Every entry in this file is a machine-learned estimate of what the listed functional would return, not a calculated or measured result. Some random noise has been added.

Surrogate r²SCAN+rVV10 work of separation (relaxed, with the impurity staying on whichever surface gives the lower energy) for iridium(111) on strontium fluoride (110) with a sheet density of 4.3e14 S atoms per cm² between them (remark: this method failed a lab check: a work of adhesion's change between two substrates): 0.5 J m⁻².
Within surrogate r2SCAN, the interface segregation energy for S at a site normally held by Si at the boundary between silicon(001) and a film of Pd₂B (relaxed from COD 1511294) (remark: an idealized interface) comes to -1.94 eV.
With the surrogate r2SCAN functional, the work of separation (relaxed, with the impurity staying on whichever surface gives the lower energy) for potassium(110) on tungsten disilicide (001) with 5.7 H atoms per square nanometre between them (remark: not checked against measurements) works out to 0.9 J m⁻².
As for a defect pair of a vanadium-on-Ti substitution and a Nb-on-Sr substitution in antiferrodistortive strontium titanate, the complex binding energy (positive means attraction) for neutral pair from neutral constituents with surrogate HSE06 comes out at 0.42 eV.
What does surrogate HSE06 give for the binding energy E_b (neutral defects, positive means attraction) of the Mo-vacancy pair (Mo_Hf–V_O) in monoclinic hafnium oxide (P21/c)? about 2.5 eV.
With exchange and correlation described by surrogate HSE06, the binding energy (positive if they attract) (between neutral defects) for an interstitial H atom neighboring a Ta atom occupying a Si lattice site in zincblende SiGe (compositionally ordered alloy) is about 1.5 eV.
